Within ML-r2SCAN meta-GGA, tetragonal Zn5Au4Ti (space group P4/mmm) is found to have a vl of 3.76 km/s.